Estimates for ideal, clean interfaces

Formula & Method & Work of separation [J/m²] \\
\hline
Im-3m Ir3Ge7(110)/Fm-3m Ag(111) interface & estimated r2SCAN+rVV10 & 1.91 \\
Fm-3m CaO(100)/I-42m Cu2CdSnS4(001) interface & estimated r2SCAN+rVV10 & 0.64 \\